Crystal; Space group; System; Functional; Remark; Result
MgY2BaGe; #123; -; ML-r2SCAN; -; unscreened plasma frequency 2.19 eV
Ga–Si–As–Te glass (13 at.% Ga, 13 at.% Si, 49 at.% As and 25 at.% Te); -; -; ML-HSE06; a learned potential made the glass; estimated bandgap energy with band tails omitted 1.65 eV
Nb on O-terminated diamond(110); -; -; ML-r2SCAN; -; specific interfacial energy -3.77 J/m²
Y–Si–B glass (27 at.% Y, 32 at.% Si and 41 at.% B, mass density 2.611 g cm⁻³); -; -; ML-r2SCAN+rVV10; a learned potential made the glass; modulus of elasticity in tension 149 GPa
Ga4Zn4Nb5; #87; Nb and Zn on each other's sites, charge: 0; ML-r2SCAN; -; formation energy of a pair of neighbouring anti-site defects 1.99 eV
MgAlAsO5; C2/c; -; ML-r2SCAN; -; average electron effective mass 0.43 m_0
fcc Cu(111) on top of tetragonal YPO4(110); -; -; ML-r2SCAN+rVV10 with HSE06 band edges; this method failed a lab check; Schottky barrier to the conduction band 3.18 eV
NbLaBaSe2O2F2; #115; -; ML-HSE06; -; ε∞ 5.17
BSiGaOx glass (B:Si:Ga = 53:36:11); -; -; ML-r2SCAN; a learned potential made the glass; dielectric constant κ (static) 4.05
Si-Al-Sc-O-N glass (cation ratio Si:Al:Sc = 53:32:15, N/(N+O) = 0.09); -; -; ML-HSE06; a learned potential made the glass; estimated E_gap (incl. tail states) 4.82 eV
TiNi2Ga on Ga2AsP(110); -; -; ML-r2SCAN; -; specific interfacial energy 0.81 J/m²
W2Fe3Ni3Li4O16; #8; -; ML-r2SCAN+U; -; estimated energy band gap 0.86 eV
ZrGeO4; #65; substitutional Br on the O site, in the growth that favours it most; ML-r2SCAN with HSE06 band edges; further charges may be stable; E_form (EF at midgap) 2.54 eV
a-SiO2/a-HfO2 (oxide layer: 50% Ga + 50% Nb, 3.6×10¹⁴ cations/cm²); -; -; ML-r2SCAN; "a learned potential made the glass; this method failed a lab check; the HfO2 is largely crystalline"; ΔVt 0.001 V
Ni5PdSe8; F-43m; neutral Ni vacancy, Ni-rich; ML-r2SCAN+rVV10; -; formation energy E_f 1.26 eV
ZnSrSe2; #19; (110)-oriented surface; ML-r2SCAN+rVV10; -; ionisation energy 5.23 eV
MnCoSi on c-BN(110); -; -; ML-r2SCAN; -; specific interfacial energy 4.82 J/m²
Nb4Zr9SeN13; #221; -; ML-r2SCAN; -; modulus of rigidity 131 GPa
Ca2MgTeO6; Fm-3m; (210) surface; ML-r2SCAN+rVV10; -; ionisation energy 5.27 eV
Hf-Y-O-N glass (cation ratio Hf:Y = 64:36, N/(N+O) = 0.55); -; -; ML-r2SCAN+rVV10; a learned potential made the glass; mass density (ρ) 8.18 g/cm^3
KSeCr; #5; -; ML-r2SCAN+rVV10; -; average electron effective mass 1.42 m_0
WO(AsO4); C2/c; -; ML-r2SCAN+U; -; bulk modulus 79 GPa
Cr3C2H; R-3m; -; ML-r2SCAN; -; electron-phonon resistivity at 300 K 28.2 uOhm cm
BaCrP2O7; P-1; -; ML-G0W0 with spin-orbit coupling; -; estimated energy band gap 5.43 eV
Ti2KN3; #2; -; ML-r2SCAN; -; estimated energy band gap 1.52 eV
HfB2 on InGaP2(110); -; -; ML-r2SCAN; -; specific interfacial energy 1.61 J/m²
Ni3Pb on top of amorphous HfSiO4; -; -; ML-r2SCAN; a learned potential made the glass; unrelaxed W_sep 0.26 J/m²
P4/nmm CaHCl(001) on P63mc ZnO(11-20); -; -; ML-r2SCAN+rVV10 with HSE06 band edges; -; VBO (CaHCl − ZnO) -0.21 eV
ScNiPt6; Fm-3m; -; ML-r2SCAN; -; bulk modulus 232 GPa
InGaSb (43.75% In)/In0.6875Al0.3125As0.5625Sb0.4375 grown on InP(001); -; -; ML-HSE06 + spin-orbit coupling; this method failed a lab check; VBO (In0.4375Ga0.5625Sb − In0.6875Al0.3125As0.5625Sb0.4375) 0.59 eV
In3Pd2Cr4Sc3; #164; -; ML-r2SCAN; -; modulus of rigidity 44.8 GPa
MgAl2SbAsSe4; R-3m; (10-17) surface, from the bulk band edges; ML-r2SCAN+rVV10; -; ionisation energy 5.13 eV